{"formula": "orthorhombic EuMg2Si2B4W3(013)", "sg": "Amm2", "xc": "ML-DFT (r2SCAN)", "surface energy [J/m2]": 1.97}
{"formula": "InSbO3", "sg": "P41", "xc": "ML-r²SCAN+rVV10, without spin-orbit coupling, over all directions", "mean electron effective mass [m_e]": 1.13}
{"formula": "tetragonal PdSr4Ba11O16", "sg": "I4/mmm", "xc": "ML-DD-RSH-CAM with spin-orbit coupling", "predicted band gap [eV]": 3.80}
{"formula": "cubic CdF2(110) deposited on cubic BaTe(100)", "xc": "ML-r²SCAN+rVV10", "remark": "this method failed a lab check", "work of separation [J/m²]": 0.88}
{"formula": "monoclinic TaTbO4", "sg": "C2/c", "case": "point defect B_O, Δμ at the growth limit of lowest defect ΔH_f", "xc": "ML-r²SCAN with HSE06 band edges", "remark": "further charges may be stable", "formation energy with Fermi level in mid gap [eV]": 2.96}
{"formula": "Sb2Te3", "sg": "R-3m", "case": "Si on Sb's site", "xc": "ML-hybrid DFT (HSE06)", "remark": "further charges may be stable", "transition level above valence band (0/-1) [eV]": 0.02}
{"formula": "LaxBi1−xScO3 (x = 0.5)/CaHfO3 heterostructure grown on SrTiO3(001)", "xc": "an ML model of a dielectric-dependent hybrid with spin–orbit coupling", "remark": "this method failed a lab check", "electron barrier from the first layer into the second [eV]": 1.72}
{"formula": "maricite-type VMgAgO4", "case": "point defect Li_i", "xc": "ML-r²SCAN with HSE06 band edges", "remark": "further charges may be stable", "transition level above valence band (+1/0) [eV]": 2.97}